Output of a DFT surrogate for materials that may not exist

Within ML-r2SCAN+U+rVV10, NaV₃Cl₈ in R3̄m, #166 is found to have a Drude plasma energy ħΩ_p of 0.42 eV.
bismuth tantalate in Pnc2, #30 was studied in ML-r²SCAN, where its conduction-band effective mass equals 1.38 mₑ.
NiZrS₃ in C2/m, #12 was studied in ML-r2SCAN+rVV10, where its heat of formation equals -1.18 eV per atom.
the Ta₄Nb₂BiMoRu(131) surface in Cmmm, #65 was studied in ML-r²SCAN, where its γ_surf equals 2.06 J m-2.
Within ML-r2SCAN with hybrid band edges, a-Lu₀.₇Al₀.₃O₁.₅ in contact with 4H-SiC (remark: a learned potential made the glass; this method failed a lab check) is found to have a conduction-band offset (Lu₀.₇Al₀.₃O₁.₅ minus 4H-SiC) of 0.45 eV.
Within ML-r²SCAN, Sr2CaO3 in Pm-3m (remark: without LO-TO splitting) is found to have a highest optical phonon frequency at Γ of 323 1/cm.
Within ML-r²SCAN, NaSrHf₃Ge₂RuO₁₄ in Pm, #6 (remark: without LO-TO splitting) is found to have a highest optical phonon frequency at Γ of 837 1/cm.
Within ML-r2SCAN+rVV10 with HSE06 band edges, YSi(010) on an InNbO₄(010) substrate (remark: this method failed a lab check) is found to have an Ec − EF at the interface of 0.73 eV.
An isolated Zn impurity in face-centered cubic aluminum was studied in ML-r²SCAN, where its enthalpy of solution from the pure element equals 0.18 eV.
Within ML-r2SCAN+rVV10, BiOI(001) covered by WO₃(001) (remark: this method failed a lab check) is found to have a work of interfacial separation of 0.15 J m-2.
RbAg₂VS₄ in Ama2, #40 was studied in ML-r2SCAN and r2SCAN+rVV10, where its static relative permittivity equals 8.1.
the gallium arsenide(110) surface in F4̄3m, #216 (from the bulk band edges) was studied in ML-r²SCAN, where its IP equals 5.12 eV.
the Ga₀.₅In₀.₅As–CdTe₀.₂₅S₀.₇₅ heterointerface, pseudomorphic on InP(001) was studied in ML-HSE06 + SOC (remark: this method failed a lab check), where its conduction-band offset (CdS₀.₇₅Te₀.₂₅ minus In₀.₅Ga₀.₅As) equals 0.09 eV.
the C₉H₁₆BNS(101) surface in Cc, #9 (from the bulk band edges) was studied in ML-r²SCAN, where its IP equals 5.25 eV.
Within ML-HSE, SrHfSiO5 in C2/c is found to have a high-frequency dielectric constant of 3.20.
Ag₂ZnNb₄O₁₂ in P1, #1 was studied in ML-r²SCAN (remark: without LO-TO splitting), where its highest optical phonon frequency at Γ equals 900 1/cm.